Estimated by a model fitted to DFT

* Pnma NiSi(011) with a P6_3/mmc Hf(10-10) overlayer: estimated r2SCAN+rVV10 work of separation 5.2 J/m²
* Cu3Au(111) on NaTaO3(001): estimated r2SCAN+rVV10 (remark: this method failed a lab check: a work of adhesion's change between two substrates) work of separation 0.77 J/m²
* P6_3/mmc CuScO2(10-10) with a P-6m2 ZrTe(11-20) overlayer: estimated r2SCAN+rVV10 (remark: this method failed a lab check: work of separation) work of separation 1.09 J/m²
* Pm-3m LuMg(100) with a Pm-3m VRh3(100) overlayer: estimated r2SCAN+rVV10 work of separation 4.49 J/m²
* P3_121 Te(10-10) with a Fd-3m LuRh2(110) overlayer: estimated r2SCAN+rVV10 (remark: this method failed a lab check: work of separation) work of separation 2.69 J/m²
* P-6m2 NbN(10-10) with an I4/mmm NbGa3(001) overlayer: estimated r2SCAN+rVV10 work of separation 2.04 J/m²
* Pm-3m TiRu(100) on Pm-3m MgPd(110): estimated r2SCAN+rVV10 work of separation 3.13 J/m²
* P-4m2 InGaAs2(100) [zincblende (110)] with a Fm-3m SrS(100) overlayer: estimated r2SCAN+rVV10 work of separation 0.38 J/m²
* Pnma PdSi(111) with a P6/mmm ThNi2(10-10) overlayer: estimated r2SCAN+rVV10 work of separation 4.49 J/m²
* F-43m InP(110) on Ia-3 Pr2O3(110): estimated r2SCAN+rVV10 work of separation 1.28 J/m²
* I-42m Zr3GeO8(001) with a Fm-3m NbC(100) overlayer: estimated r2SCAN+rVV10 (remark: this method failed a lab check: work of separation) work of separation 1.48 J/m²
* Hf(0001) on Nb2C(01−11): estimated r2SCAN+rVV10 (remark: this method has passed no lab check, and failed one on pairs that react) work of separation 4.08 J/m²
* Mo(110) on MgF2(100) (rutile structure): estimated r2SCAN+rVV10 (remark: this method failed a lab check: a work of adhesion's change between two substrates) work of separation 0.62 J/m²
* I-42d ZnSnAs2(101) on P63/mmc MoSe2(0001): estimated r2SCAN+rVV10 work of separation 0.25 J/m²
* Pnma PdGe(011) on P-6m2 MoP(10-10): estimated r2SCAN+rVV10 work of separation 1.7 J/m²
* P4/nmm LiOH(001) with a P4/nmm AgLaOS(001) overlayer: estimated r2SCAN+rVV10 work of separation 0.55 J/m²
* P4/nmm TaMoN(001) with a P4/nmm PaAs2(001) overlayer: estimated r2SCAN+rVV10 work of separation 1.15 J/m²
* Fd-3m C(100) with a Pm-3n Nb3Au(100) overlayer: estimated r2SCAN+rVV10 (remark: this method failed a lab check: work of separation) work of separation 5.21 J/m²
* P4mm BaTiO3(100) with an I4/mcm Co2B(101) overlayer: estimated r2SCAN+rVV10 (remark: this method failed a lab check: work of separation) work of separation 1.81 J/m²
* P-62m Pd2Si(11-21) on I4/mcm Mo5Si3(101): estimated r2SCAN+rVV10 work of separation 3.82 J/m²
* R-3m Ba3P2O8(0001) with a P6/mmm ZrB2(0001) overlayer: estimated r2SCAN+rVV10 (remark: this method failed a lab check: work of separation) work of separation 0.5 J/m²
* Al(111) on Ti-terminated Ti3SiC2(0001): estimated r2SCAN+rVV10 (remark: this method has passed no lab check, and failed one on pairs that react) work of separation 3.69 J/m²
* Pm-3n Mo3Ga(111) with a Fm-3m Ir(111) overlayer: estimated r2SCAN+rVV10 work of separation 5.1 J/m²
* Fm-3m Ir(100) with a Pm-3m RuAl(100) overlayer: estimated r2SCAN+rVV10 work of separation 5.43 J/m²
* Pm-3m MgAg(100) with a Fm-3m Ag(100) overlayer: estimated r2SCAN+rVV10 work of separation 1.99 J/m²
* Fm-3m Ag(110) with an I-43d Cu15Si4(110) overlayer: estimated r2SCAN+rVV10 work of separation 2.4 J/m²
* Pmmn Cu3Al(001) with a Fm-3m Al(111) overlayer: estimated r2SCAN+rVV10 work of separation 2.69 J/m²
* P2_13 FeSi(110) with a Pnnm CuSe2(010) overlayer: estimated r2SCAN+rVV10 (remark: this method failed a lab check: work of separation) work of separation 1.81 J/m²
* Fm-3m Xe(100) on I-4 ZnIn2Te4(100): estimated r2SCAN+rVV10 work of separation 0.16 J/m²
* P2_13 ZrOS(110) with a P-4m2 AlInP2(112) [zincblende (110)] overlayer: estimated r2SCAN+rVV10 work of separation 1.52 J/m²
* Pnma ScAlO3(100) with a Pm-3m FeRh(110) overlayer: estimated r2SCAN+rVV10 (remark: this method failed a lab check: work of separation) work of separation 1.85 J/m²
* P63/mmc Be(0001) on P3121 GaPO4(0001): estimated r2SCAN+rVV10 (remark: this method failed a lab check: work of separation) work of separation 1.81 J/m²